Surrogate-model predictions

Fm-3m Tl2PtCl6(100) covered by I4/m Ta4N5(001) was studied in ML-predicted r2SCAN+rVV10 (remark: this method failed a lab check: work of separation), where its ideal work of separation (W$_{sep}$) equals 0.82 J/m^2.